Estimated by a model fitted to DFT

F-43m BP (100)/F-43m ThNiSn (110) interface
functional: ML-estimated r²SCAN+rVV10
interfacial work of separation: 2.8 J/m^2